Machine-learning estimates, not calculations

Crystal & Space group & Case & Method & Migration barrier [eV] \\
\hline
diamond-cubic Si & Fd-3m & B hopping between interstitial positions, neutral charge state & ML-estimated r2SCAN meta-GGA & 0.73 \\